tetragonal CsNaTe (space group P4/nmm), N-for-Te substitution | ML-r2SCAN+rVV10 with HSE06 band edges (remark: further charges may be stable) | transition level above valence band (0/-1) 2.5 eV
rhombohedral Al<sub>4</sub>Ag<sub>2</sub>P<sub>2</sub>PdAu (space group R3m) | ML-DFT (PBEsol) | shear modulus 34 GPa
rhombohedral Cd<sub>3</sub>Sr<sub>3</sub>(BO<sub>3</sub>)<sub>4</sub> (space group R3) | ML-r2SCAN meta-GGA | mean electron effective mass 0.5 m_e
(310) monoclinic Cs<sub>2</sub>Lu<sub>2</sub>Ti<sub>3</sub>O<sub>10</sub> surface (space group C2/c), from the bulk band edges | ML-HSE06 hybrid DFT | ionization energy 6.1 eV